Task: estimate the ML-r2SCAN meta-GGA result for YPd6Ge4 [Cmcm].
Answer: plasma frequency 3.25 eV

Q: What does ML-r²SCAN+rVV10 give for amorphous W51La49 oxide (remark: a learned potential made the glass)?
A: The density is 6.34 g/cm³.

Task: estimate the ML model of the study of adsorption in HSE06 (starting from r²SCAN's structures) result for a (110) slab of Ti4V9Al11 [No. 65].
Answer: adsorption energy of H by HSE06 -1.00 eV

Q: What does an ML model of a learned potential give for amorphous Ta47Si38Y15 oxide?
A: The density is 5.08 g/cm³.